formula  functional  remark  electron barrier from the first layer into the second [eV]
GaAs0.6875Sb0.3125/In0.0625Al0.9375As interface, coherently strained to (110)-oriented GaAs  ML-HSE06+SOC  this method failed a lab check  -0.01
Zn0.9375Cd0.0625Te/Al0.0625Ga0.9375As interface, coherently strained to (001)-oriented GaAs  ML-HSE06+SOC  this method failed a lab check  -0.56
Zn0.5625Cd0.4375Se0.375Te0.625/InAs on CdSe0.5Te0.5(001)  ML-HSE06+SOC  this method failed a lab check  -0.93
Al0.9375Ga0.0625As0.0625P0.9375/GaAs0.625P0.375 interface, coherently strained to (001)-oriented In0.375Al0.625As  ML-HSE06+SOC  this method failed a lab check  0.27
In0.1875Al0.8125As0.25Sb0.75/AlSb on GaSb(001)  ML-HSE06+SOC  this method failed a lab check  0.04
In0.6875Ga0.3125As0.8125P0.1875/AlAs0.3125Sb0.6875 interface, coherently strained to (001)-oriented InP  ML-HSE06+SOC  this method failed a lab check  0.91
In0.25Al0.75As0.1875P0.8125/GaAs0.25P0.75 on InP(001)  ML-HSE06+SOC  this method failed a lab check  -0.08
MgTe/Hg0.4375Cd0.5625Te interface, coherently strained to (001)-oriented CdTe  ML-HSE06+SOC  this method failed a lab check  -1.52